Compound, Space group, System, Functional, Remark, Result
BaSiP2, Pna21, "Si on P's site, in the growth that favours it most", ML-r2SCAN with HSE06 band edges, further charges may be stable, formation energy with the Fermi level at midgap 1.35 eV
FeMg2GeSe4, Cm, "Se vacancy, in the growth that favours it most", ML-r2SCAN+rVV10 with HSE06 band edges, further charges may be stable, formation energy with the Fermi level at midgap 2.44 eV
monoclinic Sn2Ca2AsP3, C2, Cr_Sn, "an ML model of the study of a defect (r2SCAN+rVV10, against HSE06's band edges)", further charges may be stable, ΔHf of the defect at EF = E_VBM + Eg/2 in its most favorable growth limit 1.75 eV
NaB3, P4/mbm, Mg on Na's site, "an ML model of the study of a defect (r2SCAN, against HSE06's band edges)", further charges may be stable, ΔHf of the defect at EF = E_VBM + Eg/2 in its most favorable growth limit 1.07 eV
monoclinic Ga4GeO8, C2/m, "Si_Ge, in the growth limit that most favours this defect", ML-r2SCAN with HSE06 band edges, further charges may be stable, formation energy with the Fermi level at midgap 0.85 eV
orthorhombic Ti2CaO5, Pbam, "Ca_Ti, in the growth limit that most favours this defect", ML-r2SCAN with HSE06 band edges, further charges may be stable, formation energy with the Fermi level at midgap 2.95 eV
Mg6Ge9N16, P1, "Mg vacancy, in the growth that favours it most", ML-r2SCAN with HSE06 band edges, further charges may be stable, formation energy with the Fermi level at midgap 4.66 eV
trigonal WOS, P-3m1, "Pm_W, in the growth limit that most favours this defect", ML-r2SCAN+rVV10 with HSE06 band edges, further charges may be stable, formation energy with the Fermi level at midgap 4.78 eV
monoclinic strontium orthosilicate (Sr2SiO4), P2_1/c, "F_O, in the growth limit that most favours this defect", ML-r2SCAN with HSE06 band edges, further charges may be stable, formation energy with the Fermi level at midgap 0.24 eV
Y2TiO5, Pnma, "Sc on Y's site, in the growth that favours it most", ML-r2SCAN with HSE06 band edges, further charges may be stable, formation energy with the Fermi level at midgap 0.60 eV
monoclinic SnAl2CdN4, Pc, Ni_Al, "an ML model of the study of a defect (r2SCAN+rVV10, against HSE06's band edges)", further charges may be stable, ΔHf of the defect at EF = E_VBM + Eg/2 in its most favorable growth limit 2.75 eV
tetragonal HgBeSi2As4, I-4, "O_As, in the growth limit that most favours this defect", ML-r2SCAN with HSE06 band edges, further charges may be stable, formation energy with the Fermi level at midgap 2.99 eV
hexagonal In2C3N6, P6_322, "S_N, in the growth limit that most favours this defect", ML-r2SCAN with HSE06 band edges, further charges may be stable, formation energy with the Fermi level at midgap 2.40 eV
monoclinic Al2Rb3As3, P2_1/m, "Rb_i, in the growth limit that most favours this defect", ML-r2SCAN+rVV10 with HSE06 band edges, further charges may be stable, formation energy with the Fermi level at midgap 1.64 eV
cubic TaBaF7, Pa-3, "In_Ta, in the growth limit that most favours this defect", ML-r2SCAN with HSE06 band edges, further charges may be stable, formation energy with the Fermi level at midgap 0.31 eV
K4SnO4, P-1, "Sr on K's site, in the growth that favours it most", ML-r2SCAN with HSE06 band edges, further charges may be stable, formation energy with the Fermi level at midgap -0.68 eV
BaAgInSe3, P21/m, "Sc on Ag's site, in the growth that favours it most", ML-r2SCAN+rVV10 with HSE06 band edges, further charges may be stable, formation energy with the Fermi level at midgap 1.39 eV
Zn3CuTe4, I-42m, "Tm on Zn's site, in the growth that favours it most", ML-r2SCAN+rVV10 with HSE06 band edges, further charges may be stable, formation energy with the Fermi level at midgap 1.45 eV
tetragonal Ga2SbSe4, P4/nnc, "As_Se, in the growth limit that most favours this defect", ML-r2SCAN+rVV10 with HSE06 band edges, further charges may be stable, formation energy with the Fermi level at midgap 0.41 eV
tetragonal Zn4CdSe5, I-4, "V_Se, in the growth limit that most favours this defect", ML-r2SCAN+rVV10 with HSE06 band edges, further charges may be stable, formation energy with the Fermi level at midgap 1.72 eV
monoclinic GaTl2TbS6, P2_1/m, "Mg_Tb, in the growth limit that most favours this defect", ML-r2SCAN+rVV10 with HSE06 band edges, further charges may be stable, formation energy with the Fermi level at midgap 0.59 eV
triclinic calcium magnesium pyrophosphate (CaMgP2O7), P-1, "Cl_O, in the growth limit that most favours this defect", ML-r2SCAN with HSE06 band edges, further charges may be stable, formation energy with the Fermi level at midgap 2.06 eV
TiSb2S7, C2/c, "interstitial Ti, in the growth that favours it most", ML-r2SCAN with HSE06 band edges, further charges may be stable, formation energy with the Fermi level at midgap 0.72 eV
orthorhombic ZnBeTe2, Cmmm, "V_Te, in the growth limit that most favours this defect", ML-r2SCAN+rVV10 with HSE06 band edges, further charges may be stable, formation energy with the Fermi level at midgap 2.63 eV